Estimates for ideal, clean interfaces

MgF<sub>2</sub>(100) [P4<sub>2</sub>/mnm]/BN(110) [F-43m] stack
functional: ML-r2SCAN+rVV10
W<sub>sep</sub>: 0.74 J/m^2

YCuO<sub>2</sub>(10-10) [P6<sub>3</sub>/mmc]/FeSe<sub>2</sub>(010) [Pnnm] stack
functional: ML-r2SCAN+rVV10
W<sub>sep</sub>: 0.58 J/m^2

NbP(001) [I4<sub>1</sub>md]/PtSb(10-10) [P6<sub>3</sub>/mmc] stack
functional: ML-r2SCAN+rVV10
W<sub>sep</sub>: 2.6 J/m^2

TiTe<sub>2</sub>(0001) [P-3m1]/YbPd(111) [Pm-3m] stack
functional: ML-r2SCAN+rVV10
W<sub>sep</sub>: 1.27 J/m^2

P42/mnm TiO2(101) on Fm-3m Na2Se(111)
functional: ML-r2SCAN+rVV10
W<sub>sep</sub>: 0.43 J/m^2

HfZrO<sub>4</sub>(001) [P2<sub>1</sub>] [ferroelectric hafnia (100)]/TeO<sub>3</sub>(01-12) [R-3c] stack
functional: ML-r2SCAN+rVV10
W<sub>sep</sub>: 2.95 J/m^2

Ta<sub>5</sub>Si<sub>3</sub>(101) [I4/mcm]/InF<sub>3</sub>(01-12) [R-3c] stack
functional: ML-r2SCAN+rVV10
remark: this method failed a lab check: work of separation
W<sub>sep</sub>: 2 J/m^2

P-6m2 MoC(10-10) on Cmcm TaB(010)
functional: ML-r2SCAN+rVV10
W<sub>sep</sub>: 5.75 J/m^2

TlBiTe<sub>2</sub>(01-12) [R-3m]/MgMoO<sub>4</sub>(110) [C2/m] stack
functional: ML-r2SCAN+rVV10
W<sub>sep</sub>: 0.22 J/m^2

ScSe(100) [Fm-3m]/Pt(100) [Fm-3m] stack
functional: ML-r2SCAN+rVV10
W<sub>sep</sub>: 3.59 J/m^2

Fm-3m Co2MnSn(100) on P63/mmc Tm(0001)
functional: ML-r2SCAN+rVV10
W<sub>sep</sub>: 4.29 J/m^2

Mo<sub>3</sub>Te<sub>4</sub>(01-12) [R-3]/Nb<sub>5</sub>Se<sub>4</sub>(110) [I4/m] stack
functional: ML-r2SCAN+rVV10
W<sub>sep</sub>: 0.54 J/m^2